# A fitted model's guesses for materials that may not exist (not simulated directly)

Calculations on Li4NiTeO6 [P-1, #2] with ML-HSE06 yield an optical dielectric constant of 3.36.

Calculations on K2Na3WO3F7 [P1, #1] with ML-HSE06 yield a predicted bandgap energy of 4.57 eV.

With ML-HSE06, we obtain for the (001) surface of Cs2TeO4 [Pnma] (from the bulk band edges) an IP of 6.97 eV.

With ML-r2SCAN+rVV10, we obtain for ScO3·H2O [P-1, #2] an effective hole mass of 6.2 m₀.

Calculations on LaAlxSc1−xO3 (x = 0.75)/Ca0.5Pb0.5Sn0.5Ti0.5O3, pseudomorphic on Ca0.5Pb0.5Sn0.5Ti0.5O3(001) with an ML model of a dielectric-dependent hybrid + SOC (remark: this method failed a lab check) yield a CBO (Ca0.5Pb0.5Sn0.5Ti0.5O3 relative to LaAl0.75Sc0.25O3) of -1.50 eV.

Calculations on the (110) surface of MgHgSn2S4 [I-4] with ML-r2SCAN yield a specific surface energy of 0.27 J/m2.

Calculations on crystalline RuTa on amorphous HfO2, with 4.5 interfacial O atoms per nm² with ML-r2SCAN (remark: a learned potential made the glass; this method failed a lab check) yield a WF_eff of 4.36 eV.

Calculations on AlAs1−xSbx (x = 0.1875)/Si1−xGex (x = 0.34375), pseudomorphic on Si0.34375Ge0.65625(001) with ML-HSE06 + SOC (remark: this method failed a lab check) yield a VBO (AlAs0.8125Sb0.1875 relative to Si0.65625Ge0.34375) of -0.22 eV.

Calculations on InxGa1−xAs (x = 0.125)/AlxGa1−xSb (x = 0.0625), pseudomorphic on GaP(001) with ML-HSE06 + SOC (remark: this method failed a lab check) yield a CBO (Al0.0625Ga0.9375Sb relative to In0.125Ga0.875As) of -0.13 eV.

Calculations on CoIr on amorphous HfO2, with 4.5 interfacial O atoms per nm² with ML-r2SCAN (remark: a learned potential made the glass) yield an unrelaxed W_ad of 2.27 J/m2.

With ML-r2SCAN, we obtain for a neutral oxygen vacancy in Mg4HfTa7O12 [P-31m, #162] (in the oxygen-rich limit) an E_form of 5.72 eV.

Calculations on melt-quenched amorphous Hf0.42Sc0.3La0.28O1.71 with ML-r2SCAN with HSE06's shift (remark: a learned potential made the glass; this method failed a lab check) yield a predicted Tauc optical gap of 5.43 eV.